Approximate values from a learned model for materials that may not exist.

ML-r2SCAN run on Cu2La5Mn (space group Pbam) finished: electronic density of states at the Fermi level N(EF) = 1.0 per eV per atom
ML-r2SCAN run on Ag2In3N3Zr4 (space group P2_1/c) finished: electronic density of states at the Fermi level N(EF) = 0.31 per eV per atom
ML-r2SCAN run on Sr8EuSn6 (space group P21/m) finished: electronic density of states at the Fermi level N(EF) = 0.21 per eV per atom
ML-r2SCAN run on Cu9In2Rh (space group P4/nbm) finished: electronic density of states at the Fermi level N(EF) = 0.37 per eV per atom
ML-r2SCAN+rVV10 run on AsCa3Ni (space group P2_1/c) finished: electronic density of states at the Fermi level N(EF) = 0.34 per eV per atom
ML-r2SCAN run on Ba4Pd3Zn (space group P-3m1) finished: electronic density of states at the Fermi level N(EF) = 0.57 per eV per atom
ML-r2SCAN run on AlIr7 (space group Fm-3m) finished: electronic density of states at the Fermi level N(EF) = 0.65 per eV per atom
ML-r2SCAN run on GaMn2Ni2 (space group C2/c) finished: electronic density of states at the Fermi level N(EF) = 0.47 per eV per atom